Neural-network predictions for possibly hypothetical materials

Calculations on a lead dopant on a bismuth site (PbBi) in Rb2Bi2(SeO3)3F2 (space group Cm) with ML-r²SCAN with HSE06 band edges (remark: further charges may be stable) yield a (+/0) donor level above the valence band of 0.92 eV.